Ca3Bi2O (space group Pbam), (110) surface by ML-r2SCAN+rVV10 -> surface energy 0.68 J/m²
Rh$_4$Zn (0001) (space group R$\bar{3}$m, #166) by ML-r2SCAN+rVV10 -> surface energy 2.17 J/m²
Na$_2$ReN$_3$ (010) (space group Cmc2$_1$, #36) by ML-r2SCAN -> surface energy 0.61 J/m²
Pt$_2$InS (010) (space group P2$_1$/c, #14) by ML-r2SCAN -> surface energy 0.80 J/m²
La$_4$Sb$_3$O$_4$ (031) (space group Pbam, #55) by ML-r2SCAN -> surface energy 0.67 J/m²
YAuSnS3 (space group Pnma), (101) surface by ML-r2SCAN -> surface energy 0.35 J/m²
W$_{15}$InB$_{16}$ (001) (space group C2, #5) by ML-r2SCAN -> surface energy 2.21 J/m²
YCo4Ag2 (space group P42/mnm), (102) surface by ML-r2SCAN -> surface energy 1.45 J/m²